A fitted model's guesses for possibly hypothetical materials.

amorphous Ge49Zn29Sn22 oxide by ML-r²SCAN+rVV10 (remark: a learned potential made the glass) => formation energy -1.69 eV/atom
melt-quenched amorphous Te–Nb–O (23.3 at.% Te, 8.6 at.% Nb and 68.1 at.% O) by ML-r²SCAN+rVV10 (remark: a learned potential made the glass) => formation energy -1.61 eV/atom
melt-quenched amorphous B–Sn–Hf–O (12.8 at.% B, 12.4 at.% Sn, 10.3 at.% Hf and 64.5 at.% O) by ML-r²SCAN+rVV10 (remark: a learned potential made the glass) => formation energy -2.56 eV/atom
amorphous S34Si34Zn32 oxide by ML-r²SCAN+rVV10 (remark: a learned potential made the glass) => formation energy -2.25 eV/atom